TiPt3 on an AlAs(110) substrate by ML-r2SCAN with HSE06 band edges (remark: this method failed a lab check) → Ec − EF at the interface 0.89 eV
Mo2B(101)/AlInP2(112) [zincblende (110)] by ML-r2SCAN+rVV10 with HSE06 band edges (remark: this method failed a lab check) → Ec − EF at the interface 0.96 eV
(Bi,Pr)Ox-inserted amorphous SiO2/HfO2 (inserted cations: 50% Bi, 50% Pr) by ML-r2SCAN meta-GGA (remark: a learned potential made the glass; this method failed a lab check; the HfO2 is largely crystalline) → gate threshold voltage shift -0.689 V
ordered Hf0.25Zr0.75O2 (I-42m, no. 121), point defect Cl_O, optimal growth conditions for forming the defect by ML-r2SCAN with HSE06 band edges (remark: further charges may be stable) → formation energy (EF = Eg/2) 0.84 eV
Sb10Ge3S3 (P-62m) by ML-r2SCAN meta-GGA → bulk modulus 27.5 GPa
ScPt on a ZnO(10-10) substrate by ML-r2SCAN with HSE06 band edges (remark: this method failed a lab check) → Ec − EF at the interface -0.26 eV
non-crystalline Se70Sb24Si6 by ML-r2SCAN+D3 (remark: a learned potential made the glass) → estimated band gap excluding tail states 1.25 eV
Ag7Sc2Tb7Ba2Se19 (C2, no. 5) by ML-HSE06 hybrid DFT → ion-clamped dielectric constant 7.17
SnSr2O4 (I4/mmm, no. 139) by ML-r2SCAN meta-GGA (remark: without LO-TO splitting) → highest optical phonon frequency at Γ 697 cm-1
V4CuO12 (P1, no. 1) by ML-r2SCAN+U → E_f -1.86 eV/atom
Sb3SBr3Cl4 (P3m1, no. 156) by ML-r2SCAN+rVV10 → E_f -0.78 eV/atom
ZnMg2Si2 (I-4m2, no. 119) by ML-r2SCAN meta-GGA → plasma energy 4.41 eV
MgCsF3 (P6_3/mmc, no. 194), point defect F_i by ML-HSE06 hybrid DFT (remark: further charges may be stable) → donor level (+1/0) above Ev 1.21 eV
Al5Er3O12 (Ia-3d, no. 230) by ML-r2SCAN meta-GGA (remark: without LO-TO splitting) → highest optical phonon frequency at Γ 872 cm-1
Zn2NI(011) (Pnma, no. 62) by ML-r2SCAN+rVV10 → IP 5.83 eV
BiTi3Te6 (P2_1/m, no. 11), point defect Vac_Te (q = 0), Te-rich by ML-r2SCAN+rVV10 → ΔEf 1.90 eV
amorphous P71Zr29 by ML-r2SCAN meta-GGA (remark: a learned potential made the glass) → mass density 4.58 g cm⁻³
AlSb/Ga0.0625In0.9375As heterojunction, pseudomorphic on AlP0.3125Sb0.6875(001) by ML-HSE06 with spin–orbit coupling (remark: this method failed a lab check) → barrier height for electrons going from AlSb to In0.9375Ga0.0625As -1.15 eV
non-crystalline Se42Ge23Ga22Te13 by ML-r2SCAN+rVV10 (remark: a learned potential made the glass) → E-modulus 31.9 GPa
C14H38N4NiO10 (P-1), (1-11) surface by ML-RPBE → H adsorption energy (RPBE) 0.32 eV
Cu3Au(111) in contact with TiO2(101) (rutile type) by ML-r2SCAN+rVV10 with HSE06 band edges → Ec − EF at the interface 0.44 eV
R3m MoS2(0001) on P63mc AlN(10-10) by ML-r2SCAN+rVV10 with HSE06 band edges → barrier height for holes going from MoS2 to AlN 1.00 eV
SnNi4Ti5 (P4/mmm, no. 123) by ML-r2SCAN meta-GGA → plasma energy 3.59 eV
åkermanite (MgCa2Si2O7), at a temperature of 300 K by ML-r2SCAN meta-GGA → monoisotopic lattice thermal conductivity 1.76 W/(m·K)